Pt8Mo10CuCo6Ga5 (P4/mmm) by ML-r2SCAN meta-GGA → width of hyperbolic range 0.000 eV
Mg4Pd2In5 (P2/m) by ML-r2SCAN meta-GGA → width of hyperbolic range 0.000 eV
Hg3SnBa (Cmcm) by ML-r2SCAN meta-GGA → width of hyperbolic range 0.000 eV
AuZn6Ga2 (I4mm) by ML-r2SCAN meta-GGA → width of hyperbolic range 0.000 eV
Au2Y (I4/mmm) by ML-r2SCAN meta-GGA → width of hyperbolic range 0.000 eV
Y2Pd2In (P4/mbm) by ML-r2SCAN meta-GGA → width of hyperbolic range 0.000 eV
PdPt2Y3 (Cmmm) by ML-r2SCAN meta-GGA → width of hyperbolic range 0.000 eV
ZrTi2N3 (R32) by ML-r2SCAN meta-GGA → width of hyperbolic range 0.000 eV
Pt5AsP (P4/mmm) by ML-r2SCAN meta-GGA → width of hyperbolic range 0.000 eV
SnAu3Ca2 (Fmmm) by ML-r2SCAN meta-GGA → width of hyperbolic range 0.000 eV
Pt9NbCa2 (R-3m) by ML-r2SCAN meta-GGA → width of hyperbolic range 0.000 eV
HgZnTa6Te8 (P63/mmc) by ML-r2SCAN meta-GGA → width of hyperbolic range 0.000 eV
CaSc2Ti3 (P4/mmm) by ML-r2SCAN meta-GGA → width of hyperbolic range 0.000 eV
Sr2Al3 (P4/mbm) by ML-r2SCAN meta-GGA → width of hyperbolic range 0.000 eV
YSrO (C2/m) by ML-r²SCAN+rVV10 → width of hyperbolic range 0.129 eV
In2Ru3Sc2 (R-3m) by ML-r2SCAN meta-GGA → width of hyperbolic range 0.000 eV
GaRu2La2 (C2/c) by ML-r2SCAN meta-GGA → width of hyperbolic range 0.000 eV
Co3Mn (P63/mmc) by ML-r2SCAN meta-GGA → width of hyperbolic range 0.000 eV
Pt9Y2Sb (P4/mmm) by ML-r2SCAN meta-GGA → width of hyperbolic range 0.000 eV
Ga13Zn3Sc4La4 (P4/mmm) by ML-r2SCAN meta-GGA → width of hyperbolic range 0.000 eV
VTaTe4 (P-3m1) by ML-r²SCAN+rVV10 → width of hyperbolic range 0.000 eV
Nb3CP (Cmcm) by ML-r2SCAN meta-GGA → width of hyperbolic range 0.000 eV
Pb3CdZr5 (P63/mcm) by ML-r2SCAN meta-GGA → width of hyperbolic range 0.000 eV
HfPd4Ba2Ge (P-3m1) by ML-r2SCAN meta-GGA → width of hyperbolic range 0.258 eV
V2PtPd (P21) by ML-r2SCAN meta-GGA → width of hyperbolic range 0.000 eV
Sr2AuSc6 (P-62m) by ML-r2SCAN meta-GGA → width of hyperbolic range 0.000 eV
Al3ZnSc3Ge2 (P-62m) by ML-r2SCAN meta-GGA → width of hyperbolic range 0.000 eV
V9Y16Ge3SeO3 (P63/mmc) by ML-r2SCAN meta-GGA → width of hyperbolic range 0.000 eV
Pd3Al37Y6Ca7 (Cm) by ML-r2SCAN meta-GGA → width of hyperbolic range 0.000 eV
Sc2RuGe2 (P4/mbm) by ML-r2SCAN meta-GGA → width of hyperbolic range 0.000 eV
IrCo8 (I4/mmm) by ML-r2SCAN meta-GGA → width of hyperbolic range 0.000 eV
Al5Ag2Mg5 (C2/m) by ML-r2SCAN meta-GGA → width of hyperbolic range 0.000 eV